Task: estimate the ML-DFT (r2SCAN) result for SrSi4O9 (space group P-6c2).
Answer: average linear thermal expansivity at room temperature 3 ppm/K

Q: What does ML-DFT-PBEsol give for MoTi3H4 (space group P63/mmc)?
A: The incompressibility is 176 GPa.

Task: estimate the ML-r2SCAN+rVV10 with HSE06 band edges result for F-43m CdTe(110) on F-43m SiGe(110).
Answer: band offset VBM(CdTe) − VBM(SiGe) -0.9 eV

Task: estimate the ML-r2SCAN+rVV10 result for RbCuSnTe3 (space group Cmcm).
Answer: ΔEf -0.4 eV atom⁻¹

Task: estimate the ML-DFT (r2SCAN) result for a neutral vacant N site in Mg4HfN4 (space group P2/c) (μ_N at the N-rich limit).
Answer: formation enthalpy 3.4 eV

Task: estimate the ML-DFT (r2SCAN) result for the interchange of one F atom and one Ca atom in SrCaF4 (space group R-3m) (charge: 0).
Answer: site-exchange energy for two neighboring atoms 5.6 eV

Task: estimate the ML-hybrid DFT (HSE06) result for Zn5Cd2Se5S2 (space group P-1).
Answer: electronic part of the relative permittivity (εel) 5.8

Q: What does ML-r2SCAN+U give for NaTiF4 (space group Pbcn)?
A: The incompressibility is 52 GPa.